| crystal | space group | system | functional | remark | result |
|---|---|---|---|---|---|
| amorphous Hf0.9Lu0.1O1.95 on 4H-SiC | - | - | ML-r2SCAN with hybrid band edges | a learned potential made the glass; this method failed a lab check | electron barrier 0.83 eV |
| AlThSbO6 | P312 | (2-1-12) face | ML-r2SCAN+rVV10 | - | ionization potential 6.65 eV |